Values estimated by a neural network for possibly hypothetical materials

NiH10C8O12 in Cm | ML-r2SCAN+U+rVV10 | effective mass of electrons: 5.0 m0
WZr2Rh in P-1 | ML-r²SCAN | plasma frequency: 3.60 eV
CeSbO2Br2 in P21/c | ML-r2SCAN+rVV10 | effective mass of electrons: 3.2 m0
MgZnS2 in P3m1 | ML-HSE | estimated E_g: 3.62 eV
HfSi(111)–Cr(110) interface | ML-r2SCAN+rVV10 (remark: this method failed a lab check) | work of separation: 3.71 J m⁻²
1L-PtSe2 in contact with RhTe2 | ML-r2SCAN+rVV10 with HSE06 band edges (remark: this method failed a lab check) | Schottky barrier Φ_n: 0.83 eV
β-Al0.25In0.5Ga1.25O3/β-YGaO3, coherently strained to (001)-oriented β-Ga2O3 | an ML model of a dielectric-dependent hybrid+SOC (remark: this method failed a lab check) | valence band offset (β-Al0.25In0.5Ga1.25O3 relative to β-YGaO3): 0.21 eV
Y3AlO6 in R-3, interstitial Al (Al_i) | ML-r2SCAN with HSE06 band edges (remark: further charges may be stable) | acceptor ionization energy (0/-1): 5.56 eV